ML-DFT (r2SCAN) predicts that BaZn10Ge6Se2 (R-3m) has an incompressibility of 63 GPa.
ML-DFT (r2SCAN) gives Y2MgHfO6 (R3) an incompressibility of 149 GPa.